formula	symmetry	theory	refractive index at 589 nm
PtBrI	Pnma	ML-r2SCAN+rVV10 shifted to the HSE06 gap	3.07
CaSr3Ti4O12	P-1	ML-r2SCAN+U shifted to the HSE06 gap	2.33
AgNpCl6	P-1	ML-r2SCAN+rVV10 shifted to the HSE06 gap	2.22
Ba2V4Ge2WO19	C2/c	ML-r2SCAN shifted to the HSE06 gap	2.03
Lu(BH4)3	Fm-3c	ML-r2SCAN shifted to the HSE06 gap	1.71
gallium monotelluride	P6_3/mmc	an ML model of an independent-particle absorption spectrum (r2SCAN, shifted to HSE06's gap)	3.37
PbAs6O12H4	Fmm2	ML-r2SCAN shifted to the HSE06 gap	1.88
potassium neodymium tetraphosphate	P2_1	ML-r2SCAN shifted to the HSE06 gap	1.61
pentafluorophosphorane	C2/m	ML-r2SCAN+rVV10 shifted to the HSE06 gap	1.38
MgRh2IrO6	R3	ML-r2SCAN shifted to the HSE06 gap	2.78
Hg4ZnAs2I4	I-4	ML-r2SCAN shifted to the HSE06 gap with spin–orbit coupling	3.12
Ni3H6AgClN4	Pnma	ML-r2SCAN+rVV10 shifted to the HSE06 gap	2.28
CoZnMn4O8	P1	ML-r2SCAN+U shifted to the HSE06 gap	2.56
Pb2TcO4	P4_2/mbc	ML-r2SCAN shifted to the HSE06 gap	2.63
Ba2Ge2S5	C2	ML-r2SCAN+rVV10 shifted to the HSE06 gap	2.45
C4H10FBiO3	P2_1	ML-r2SCAN+rVV10 shifted to the HSE06 gap	1.74
Ba2CuSi2O7	P-42_1m	ML-r2SCAN shifted to the HSE06 gap	1.70
GeCaO2	P-6m2	an ML model of an independent-particle absorption spectrum (r2SCAN+rVV10, shifted to HSE06's gap)	2.23
Gd2Al2Ni2PtO10	C2/m	ML-r2SCAN+U shifted to the HSE06 gap	2.14
FrNa2AcB12Sb2P2	C2	ML-r2SCAN+rVV10 shifted to the HSE06 gap	3.25
LiYbGeO4	Pnma	ML-r2SCAN shifted to the HSE06 gap	1.71
K4Be(NH2)6	P-31c	ML-r2SCAN shifted to the HSE06 gap	1.62
Ca6Rh(CN2)2N3	P2_1/c	ML-r2SCAN shifted to the HSE06 gap	2.75
SnAs4O12	C2/c	ML-r2SCAN shifted to the HSE06 gap	1.81